Estimates from a network trained on simulations:

1. GaSc2F9 (space group C2): ML-DFT-r2SCAN formation enthalpy -3.7 eV/atom
2. Sr3Ca3NpAl11Fe4Cu6 (space group Imm2): ML-DFT-r2SCAN formation enthalpy -0.2 eV/atom
3. DyScC2 (space group Amm2): ML-DFT-r2SCAN formation enthalpy -0.5 eV/atom
4. Sr$_2$InVO$_6$ (space group Fm$\bar{3}$m): ML-DFT-r2SCAN formation enthalpy -2.7 eV/atom